Estimated by a model fitted to DFT

{"formula": "Fm-3m YSb(100) on I4/mcm Zr2Si(101)", "xc": "surrogate r²SCAN+rVV10", "work of separation [J/m²]": 1.82}
{"formula": "Pm-3m Pd3Sn(111) on Pm-3m BaNbO3(100)", "xc": "surrogate r²SCAN+rVV10", "work of separation [J/m²]": 1.58}
{"formula": "KMgH3(110) on ZnAl2O4(110)", "xc": "surrogate r²SCAN+rVV10", "work of separation [J/m²]": 2.19}
{"formula": "NiGe(011) on NbB(001)", "xc": "surrogate r²SCAN+rVV10", "work of separation [J/m²]": 3.34}
{"formula": "YPt2(111) on PtGe2(101)", "xc": "surrogate r²SCAN+rVV10", "work of separation [J/m²]": 2.73}
{"formula": "HgPo(100) on PtCoO2(11-20)", "xc": "surrogate r²SCAN+rVV10", "work of separation [J/m²]": 1.7}
{"formula": "B(01-12) on Ba4As2O(001)", "xc": "surrogate r²SCAN+rVV10", "work of separation [J/m²]": 1.89}
{"formula": "SrGa4O7(100) on rhombohedral Ga2O3(01-12)", "xc": "surrogate r²SCAN+rVV10", "work of separation [J/m²]": 1.88}